{"compound": "cubic LuSc2Zn", "space_group": "Fm-3m", "system": "(1 1 1) surface", "method": "ML-DFT-r2SCAN", "electron work function [eV]": 3.08}
{"compound": "rhombohedral Ti2CoAl3", "space_group": "R-3m", "method": "ML-DFT-r2SCAN", "modulus of rigidity (G) [GPa]": 100}
{"compound": "monoclinic SrTiV2O8", "space_group": "C2/m", "method": "ML-DFT-r2SCAN", "remark": "without LO-TO splitting", "highest phonon wavenumber at q = 0 (without LO–TO splitting) [1/cm]": 977}
{"compound": "monolayer h-BN on Ni(100)", "method": "ML-r2SCAN+rVV10", "unrelaxed interfacial cleavage energy [J m-2]": 0.83}
{"compound": "β-(AlxGa1−x)2O3 (x = 0.375)/β-AlxIn1−xGaO3 (x = 0.5), pseudomorphic on β-Al0.25Ga1.75O3(010)", "method": "an ML model of a dielectric-dependent hybrid + SOC", "remark": "this method failed a lab check", "barrier height for electrons going from β-Al0.75Ga1.25O3 to β-Al0.5In0.5GaO3 [eV]": -0.93}
{"compound": "orthorhombic MgFe", "space_group": "Cmmm", "method": "ML-DFT-r2SCAN", "modulus of rigidity (G) [GPa]": 37.4}
{"compound": "PaHfC2", "space_group": "R-3m", "method": "ML-DFT-r2SCAN", "heat of formation [eV per atom]": -0.79}
{"compound": "96La2O3–4Nb2O5 glass (mol%)", "method": "ML-r2SCAN+rVV10", "remark": "a learned potential made the glass", "density (d) [g/cm³]": 6.17}
{"compound": "cubic zinc selenide (100)/monoclinic Y2MoO6(100) interface", "method": "ML-r2SCAN+rVV10 with HSE06 band edges", "barrier height for holes going from ZnSe to Y2MoO6 [eV]": 1.83}
{"compound": "cubic ScPd3(100)/tetragonal Si3Ge(112) [diamond structure (110)] Schottky contact", "method": "ML-r2SCAN+rVV10 with HSE06 band edges", "remark": "this method failed a lab check", "electron injection barrier [eV]": 0.57}
{"compound": "orthorhombic Y2Se2S", "space_group": "Immm", "method": "ML-r2SCAN+rVV10", "predicted energy band gap [eV]": 1.58}
{"compound": "orthorhombic Tb2Sr2O5", "space_group": "Pnnm", "method": "ML-r2SCAN+U", "heat of formation [eV per atom]": -3.49}
{"compound": "tetragonal Na2MgH4", "space_group": "I41/acd", "method": "ML-DFT-r2SCAN", "bulk elastic modulus [GPa]": 29.7}
{"compound": "hexagonal Sm10As3Te3", "space_group": "P-62m", "method": "ML-r2SCAN+rVV10", "bulk elastic modulus [GPa]": 71}
{"compound": "cubic dysprosium dihydride (111)/rhombohedral Ba3P2O8(0001) Schottky contact, fit 2", "method": "ML-r2SCAN+rVV10 with HSE06 band edges", "remark": "this method failed a lab check; 4f levels left out", "electron injection barrier [eV]": 3.05}
{"compound": "tetragonal ScNbGe", "space_group": "P4/nmm", "system": "(1 0 0) surface", "method": "ML-DFT-r2SCAN", "surface formation energy [J m-2]": 1.90}
{"compound": "LTA-type zeolite silicon dioxide", "system": "F replacing O (FO)", "method": "an ML model of the study of a defect (r2SCAN, against HSE06's band edges)", "remark": "further charges may be stable", "E_f(defect) at E_F = (E_V + E_C)/2 for the most favorable chemical potentials [eV]": 1.15}
{"compound": "cubic tantalum(110)/hexagonal beryllium oxide (0001)A junction", "method": "ML-r2SCAN+rVV10", "remark": "this method failed a lab check", "work of separation per unit area [J m-2]": 2.27}
{"compound": "TaCr2–InAlAs2(001) interface", "method": "ML-r2SCAN with HSE06 band edges", "remark": "this method failed a lab check", "electron injection barrier [eV]": 0.63}
{"compound": "monoclinic YScBi2S8", "space_group": "C2/c", "system": "pair of Bi_Sc and Sc_Bi antisite defects, charge: 0", "method": "ML-DFT-r2SCAN", "ΔE for site exchange of a nearby atom pair [eV]": 0.31}
{"compound": "AlxGa1−xAs (x = 0.1875)/Si0.0625Ge0.84375Sn0.09375, pseudomorphic on GaAs(001)", "method": "ML-HSE06 + SOC", "remark": "this method failed a lab check", "barrier height for electrons going from Al0.1875Ga0.8125As to Si0.0625Ge0.84375Sn0.09375 [eV]": -0.15}
{"compound": "triclinic C7Na8BNO2", "space_group": "P1", "method": "ML-r2SCAN+rVV10", "electron effective mass m* [mₑ]": 1.30}
{"compound": "orthorhombic Zr16Sn2Pt3Au7", "space_group": "Cmmm", "method": "ML-DFT-r2SCAN", "Drude plasma frequency [eV]": 2.29}
{"compound": "monoclinic VBiSb2PdPt", "space_group": "C2/m", "method": "ML-DFT-r2SCAN", "Drude plasma frequency [eV]": 2.73}
{"compound": "Rb2Se5", "space_group": "P212121", "method": "ML-r2SCAN+rVV10", "heat of formation [eV per atom]": -0.70}
{"compound": "Tl7Cd24CuTe32", "space_group": "P-43m", "method": "ML-r2SCAN+rVV10", "modulus of rigidity (G) [GPa]": 10.8}
{"compound": "Sn(100) on BaSO4(001) (baryte structure)", "method": "ML-r2SCAN+rVV10 with HSE06 band edges", "electron injection barrier [eV]": 4.18}
{"compound": "hexagonal iron(III) selenite", "space_group": "P63/m", "system": "(10-10) surface, from the bulk band edges", "method": "ML-DFT-HSE06", "valence band maximum below the vacuum level [eV]": 8.57}
{"compound": "amorphous Ba44Se28Sn18Hf10 oxide", "method": "ML-r2SCAN+rVV10", "remark": "a learned potential made the glass", "elastic modulus (E) [GPa]": 46.4}
{"compound": "monoclinic TaNbSi2N6", "space_group": "Pm", "system": "(0 0 1) surface, from the bulk band edges", "method": "ML-DFT-r2SCAN", "valence band maximum below the vacuum level [eV]": 6.67}
{"compound": "tetragonal molybdenum monoboride (001)/tetragonal tungsten trioxide (001) Schottky contact", "method": "ML-r2SCAN+rVV10 with HSE06 band edges", "remark": "this method failed a lab check", "electron injection barrier [eV]": -0.71}
{"compound": "hexagonal NaCuTe", "space_group": "P63/mmc", "method": "ML-DFT-r2SCAN", "ion-clamped dielectric constant": 7.66}